Estimates, from a fitted model

Recall: the ML-estimated c lattice parameter of W3Mn2Ba8O24 (space group R-3m) is 2.28 nm.

Recall: the ML-estimated c lattice parameter of SnZnSm (space group P63/mmc) is 0.82 nm.